monolayer phosphorene on Cr(100) was studied in ML-r2SCAN+rVV10, where its unrelaxed separation energy per unit area equals 6.57 J/m².
Within ML-r2SCAN+rVV10, monolayer α-In2Se3 (octahedral In down) on NbS2 is found to have an unrelaxed separation energy per unit area of 0.27 J/m².